Learned estimates of DFT results for real and hypothetical materials (not calculations):

Co1 Fe1 Hf2 (Fm-3m), Hf and Fe on each other's sites, charge: 0 by ML-r2SCAN → energy to exchange two nearby atoms 2.58 eV
monolayer MoSe2 on Pb(100) by ML-r²SCAN+rVV10 with HSE06 band edges (remark: this method failed a lab check) → electron barrier 0.52 eV